Surrogate-model predictions

Im-3m Mo(110) on Fm-3m Pb(100) by ML-r2SCAN+rVV10 => work of separation 2.4 J/m2
Fd-3m LaRu2(100) on R-3m CaCN2(01-12) by ML-r2SCAN+rVV10 (remark: this method failed a lab check: work of separation) => work of separation 1 J/m2
Fd-3m LaRu2(100) on I4/m Zr5Te4(110) by ML-r2SCAN+rVV10 => work of separation 1.9 J/m2
P63/mmc TiSe(10-10) on Fd-3m LaNi2(110) by ML-r2SCAN+rVV10 => work of separation 1.9 J/m2
film of ZrRu (110) [Pm-3m] on ScS (100) [Fm-3m] by ML-r2SCAN+rVV10 => work of separation 2 J/m2
Fd-3m NdMg2(110) on R-3m RbHoO2(0001) by ML-r2SCAN+rVV10 (remark: this method failed a lab check: work of separation) => work of separation 0.3 J/m2
C2/c LiTa3O8(110) on Fm-3m TbN(100) by ML-r2SCAN+rVV10 => work of separation 1 J/m2
Co(0001) on NbO(110) (niobium monoxide structure) by ML-r2SCAN+rVV10 (remark: this method has passed no lab check, and failed one on pairs that react) => work of separation 3.3 J/m2
film of YCu5 (11-21) [P6/mmm] on Ta2C (0001) [P-3m1] by ML-r2SCAN+rVV10 => work of separation 4 J/m2
film of Pd3Sn (111) [Pm-3m] on Ag (110) [Fm-3m] by ML-r2SCAN+rVV10 => work of separation 2.2 J/m2
Fm-3m Pt(110) on P3221 SiO2(10-11) by ML-r2SCAN+rVV10 (remark: this method failed a lab check: work of separation) => work of separation 2.1 J/m2
film of SrPd2 (110) [Fd-3m] on Sr2Ru3O10 (10-1) [C2/m] by ML-r2SCAN+rVV10 => work of separation 2.8 J/m2
film of Pd (110) [Fm-3m] on Ni3P (100) [I-4] by ML-r2SCAN+rVV10 => work of separation 3.9 J/m2
film of K2PdCl6 (110) [Fm-3m] on BAs (110) [F-43m] by ML-r2SCAN+rVV10 => work of separation 0.9 J/m2
film of Pd (100) [Fm-3m] on LiTl (110) [Pm-3m] by ML-r2SCAN+rVV10 => work of separation 3 J/m2
Pm-3m HoTl(100) on Fd-3m NdPt2(100) by ML-r2SCAN+rVV10 => work of separation 3.6 J/m2